A fitted model's guesses (not first-principles results)

| compound | symmetry | functional | remark | result |
|---|---|---|---|---|
| U14Ti7Al21Si7Ge | R-3m | ML-r²SCAN | - | formation energy from the elements -0.4 eV per atom |
| ZrTi5Pb3O12 | Ima2 | ML-r2SCAN+U | - | m$_{h}$ 5 m_e |
| Ba$_{5}$Sr$_{10}$CaTe$_{8}$O$_{40}$ | P6$_{3}$/mmc | ML-r2SCANh | - | formation energy from the elements -2.3 eV per atom |
| Zn$_{2}$Ga$_{3}$VO$_{8}$ | Pca2$_{1}$ | ML-HSE06 | - | electronic contribution to the dielectric constant 3.8 |
| a-Hf$_{81}$Ta$_{15}$Zr$_{4}$ | - | ML-r²SCAN | a learned potential made the glass | energy of formation ΔE$_{f}$ 0.2 eV per atom |
| CuCrZrS$_{4}$ | P2/m | ML-SCAN | - | formation energy from the elements -1.2 eV per atom |
| TlGa2AlSe6 | C2/c | ML-r2SCAN+rVV10 | - | conduction-band effective mass 0.4 m_e |
| RuPd$_{2}$ | Immm | ML-r2SCAN, quasi-harmonic to first order | - | r²SCAN orientation-averaged coefficient of linear thermal expansion at room temperature 11 ppm/°C |
| CsFr$_{2}$Bi$_{2}$Cl$_{9}$ | P$\bar{3}$m1 | ML-HSE06 | - | estimated energy band gap 3.8 eV |
| non-crystalline Ta$_{0.84}$Bi$_{0.16}$O$_{2.34}$ | - | ML-r2SCAN with HSE06's shift | a learned potential made the glass; this method failed a lab check | estimated Tauc band gap 4.4 eV |
| CeRhAs | Pnma | ML-r²SCAN | - | bulk modulus B$_{0}$ 112 GPa |
| Ce$_{6}$ScTa$_{4}$W$_{3}$N$_{20}$ | P2$_{1}$/c | ML-r²SCAN | - | estimated energy band gap 0.0 eV |